None of the values below was calculated or measured; each is a machine-learned estimate of what the named method would yield. Some random noise has been added.

For the Zr_Cd-Au_i complex in zinc blende cadmium(II) telluride (No. 216), we find the estimated DFT-HSE06 binding energy (positive if they attract) (between neutral defects) to be 1.4 eV.
When substitutional zinc on the Si site at the interface that Si(110) forms with NiSi2 (remark: an idealized interface) is treated with estimated DFT-r2SCAN, the energy of segregation (dopant at the optimal interface site minus dopant in the semiconductor) is -2.6 eV.
Q: What is the estimated DFT-HSE06 binding energy (positive if they attract) (between neutral defects) for the Pt-Ta pair (Pt_{i}–Ta_{i}) in zincblende SiGe (ordered alloy phase)? A: about 0.75 eV.
Density functional theory with estimated DFT-r2SCAN puts the segregation energy (energy change on moving the dopant from inside the semiconductor to its most stable interface site) for the a-In0.8Nb0.2O1.7/Si(001) interface with the Al_i defect (remark: an idealized interface; a learned potential made the glass) at -3.5 eV.
With the estimated DFT-HSE06 functional, the E_bind (neutral defects, > 0 is attractive) for a vanadium interstitial next to a missing O atom in alpha-aluminum(III) oxide (R-3c, No. 167) works out to 3.4 eV.
Estimated DFT-r2SCAN puts the bulk-to-interface transfer energy (dopant energy at the best interface site minus that in the semiconductor) for an interface between TiCr2 and Si(111) containing one chromium atom in an interstitial position (remark: an idealized interface) at -2.3 eV.
Note that the estimated DFT-r2SCAN bulk-to-interface segregation energy for an extra tungsten atom between lattice sites at the interface of Si(111) with an overlayer of HfIr3 (relaxed from COD 1522740) (remark: an idealized interface) is -2.1 eV.
With exchange and correlation described by estimated DFT-r2SCAN, the relaxed work of adhesion for the Li(110)/rock salt-structured ZrN(001) boundary decorated with 8.6e14 atoms/cm² of chlorine (remark: not checked against measurements) is 0.6 J/m2.
The table lists the estimated DFT-r2SCAN segregation energy (negative when the best interface site is more stable than a site inside the semiconductor) for nitrogen at a site normally held by Si at the plane of contact between a-Y2O3 and Si(001) (remark: an idealized interface; a learned potential made the glass) as about -2.1 eV.
Using estimated DFT-r2SCAN, we find that the interfacial dopant segregation energy for the Ga/Si(110) interface with substitutional aluminum (remark: an idealized interface) is -0.4 eV.
Checked the estimated DFT-HSE06 binding energy (positive if they attract) (between neutral defects) for the Cr(N)–V(O) pair in sinoite (disilicon dinitride oxide) and got 2.4 eV.
We consider Ag(111) on Ti-terminated Mn5Si3-structured Ti5Si3(0001) with chlorine impurities at 8.4e14 cm⁻² trapped beneath the film (remark: not checked against measurements), for which the estimated DFT-r2SCAN relaxed separation work (lower of the values for leaving the impurity on the film or on the substrate) is 0.1 J/m2.
The estimated DFT-HSE06 value of the complex binding energy for neutral pair from neutral constituents (> 0 is attractive) for a vacancy of N next to interstitial Al in BN (F-43m) is 5.4 eV.
The estimated DFT-HSE06 result for the binding energy (> 0 is attractive) for neutral defects of a Mn–N defect pair (Mn<sub>Ge</sub>–N<sub>i</sub>) in zinc blende Si<sub>0.5</sub>Ge<sub>0.5</sub> (No. 216, ordered mixed crystal) is about 2.10 eV.
